ML estimates for possibly hypothetical materials (not first-principles results).

ML-DFT-r2SCAN run on Fe2P in contact with AlN(000-1) finished: interface energy = 2.8 J/m²
ML-DFT-r2SCAN run on LaCu2 in contact with Si(100) finished: interface energy = -0.5 J/m²
ML-DFT-r2SCAN run on EuSi2 in contact with AlP(001) finished: interface energy = 0.3 J/m²
ML-DFT-r2SCAN run on α-FeSi2 in contact with β-Ga2O3(100) finished: interface energy = -0.3 J/m²